Surrogate-model predictions

Ni₂In₃(0001) deposited on As₂S₃(010) / ML-estimated r2SCAN+rVV10 (remark: this method failed a lab check: work of separation) / interfacial work of separation: 0.5 J m⁻²
MgCO₃(101̄4) with a Cu₃Au(111) overlayer / ML-estimated r2SCAN+rVV10 (remark: this method failed a lab check: a work of adhesion's change between two substrates) / interfacial work of separation: 0.5 J m⁻²
Hf(0001) deposited on SrCN₂(011̄2) / ML-estimated r2SCAN+rVV10 (remark: this method failed a lab check: work of separation) / interfacial work of separation: 1.3 J m⁻²
CdF₂(111) with a Rh(111) overlayer / ML-estimated r2SCAN+rVV10 (remark: this method failed a lab check: a work of adhesion's change between two substrates) / interfacial work of separation: 1 J m⁻²
Co₂FeAl(100) deposited on Cu₃TaS₄(110) / ML-estimated r2SCAN+rVV10 (remark: this method failed a lab check: work of separation) / interfacial work of separation: 2 J m⁻²
cubic ZnS(110) deposited on hexagonal MoTe₂(0001) / ML-estimated r2SCAN+rVV10 / interfacial work of separation: 0.3 J m⁻²
Ni(110) deposited on Pt₂Ge₃(201) / ML-estimated r2SCAN+rVV10 / interfacial work of separation: 3.9 J m⁻²
AlGaN₂(100) [wurtzite (11-20)] deposited on Y₂MoO₆(010) / ML-estimated r2SCAN+rVV10 / interfacial work of separation: 2.7 J m⁻²
PbO(001) with a Ce(001) overlayer / ML-estimated r2SCAN+rVV10 (remark: this method failed a lab check: a work of adhesion's change between two substrates) / interfacial work of separation: 0.7 J m⁻²
Ba₃SnO(110) deposited on NdGaO₃(100) / ML-estimated r2SCAN+rVV10 (remark: this method failed a lab check: work of separation) / interfacial work of separation: 1.1 J m⁻²
AlF₃(101̄4) deposited on hexagonal BN(0001) / ML-estimated r2SCAN+rVV10 / interfacial work of separation: 0.2 J m⁻²
P63/mmc Ti2AlN(0001) on P6/mmm YCo5(10-10) / ML-estimated r2SCAN+rVV10 / interfacial work of separation: 5.3 J m⁻²